Q: What does ML-r2SCAN with HSE06 band edges give for the Mo5Si3/AlN(000-1) interface (remark: this method failed a lab check)?
A: The Schottky barrier height for electrons is 2.4 eV.

Task: estimate the ML-DFT-HSE06 result for Ni4B3Al5O16 (R32).
Answer: estimated bandgap 5.1 eV

Task: estimate the ML-r2SCAN+rVV10 with HSE06 band edges result for Te on Br's site in CsCdBr3 (P63/mmc) (in the growth that favours it most) (remark: further charges may be stable).
Answer: formation energy for E_F in the middle of the band gap 1.2 eV

Task: estimate the ML-DFT-r2SCAN result for Sc3RuC4 on SiGe(110).
Answer: interfacial energy 0.1 J/m²

Q: What does ML-DFT-r2SCAN give for NaBiP2Se6 (Cc)?
A: The static ε_r is 15.

Task: estimate the ML-DFT-r2SCAN result for Ta5Sn2C4 (R-3m).
Answer: B_0 172 GPa

Task: estimate the ML-DD-RSH-CAM result for a lithium substitutional on calcium in orthorhombic potassium calcium fluoride (Pnma) (remark: further charges may be stable).
Answer: transition level ε(0/-) measured from the VBM 4.2 eV

Q: What does ML-DFT-r2SCAN give for K6CoSn8Pd(001) (Pmmn) (from the bulk band edges)?
A: The IP is 2.4 eV.